tetragonal La3Hf2N5 (space group I4/mmm) / ML-PBEsol / bulk modulus 157 GPa
orthorhombic InAl3Sb4 (space group Pmn21), H at an interstitial site / an ML model of the study of a defect (r2SCAN+rVV10, against HSE06's band edges) (remark: further charges may be stable) / defect's formation energy in mid-gap, under the growth that favours it 1.53 eV
DyCuAu (space group C2/m) / ML-r2SCAN / plasma frequency 4.39 eV
cubic Nb2Cu2Ir7Pd8 (space group Pm-3m) / ML-r2SCAN / bulk modulus 250 GPa